Rough figures, taken from calculations and perturbed at random

Compound & Symmetry & Case & Theory & Remark & Result \\
\hline
ZB indium phosphide & - & P vacancy neighboring a S substitutional on P & approximate DFT-HSE06 & the host may rearrange around S_P–v_P(0) & binding energy (neutral pair from neutral constituents, energy cost of separating the pair) 0.53 eV \\
bcc tungsten & Im-3m, No. 229 & diffusion of interstitial H & approximate DFT-r2SCAN & - & energy barrier for three-dimensional migration 0.2 eV \\
La2O3 & P-3m1 & Cu migration by the interstitial mechanism, hexagonal, charge +2, unpaired electrons: 1 & approximate DFT-r2SCAN & The lowest form's or the saddle's largest moves, in the smaller cell and then in HSE06, add up to over 0.8 Å, so HSE06's value is less sure & 2D migration barrier in the (0 0 1) plane 0.43 eV \\
monoclinic ZrO2 & P21/c & Ti on Zr's site next to interstitial O & approximate DFT-HSE06 & - & trap level Et − Ev (0/-2) 2.59 eV \\
4H-SiC & P63mc & B on C's site next to interstitial C & approximate DFT-HSE06 & B_C–C_i(+1) has rearranged away from the named sites & binding energy (B(C)′ + C(i)^•• ⇌ (B(C)-C(i))^•, energy cost of separating the pair) 3.44 eV \\
ordered Hf0.5Zr0.5O2 & Pc, No. 7 & W substitutional on Hf neighboring a Ga substitutional on Hf, ordered alloy & approximate DFT-HSE06 & some electrons of Ga_Hf–W_Hf(-7) may be the host's own; Ga_Hf–W_Hf(-7) may not be converged; the host may rearrange around Ga_Hf–W_Hf(-7); some electrons of Ga_Hf(-3) may be the host's own; the host may rearrange around Ga_Hf(-3); some electrons of W_Hf(-4) may be the host's own; a level of Ga_Hf–W_Hf may be missing & binding energy (Ga(Hf)′′′ + W(Hf)′′′′ ⇌ (Ga(Hf)-W(Hf))′′′′′′′, energy cost of separating the pair) -0.24 eV \\
alpha-quartz silica & P3221, No. 154 & O vacancy neighboring an As substitutional on Si & approximate DFT-HSE06 & - & binding energy (neutral pair from neutral constituents, energy cost of separating the pair) 1.89 eV \\
wurtzite GaN & P63mc & Al on Ga's site next to Be on Ga's site & approximate DFT-HSE06 & - & trap level Et − Ev (0/-1) 0.31 eV \\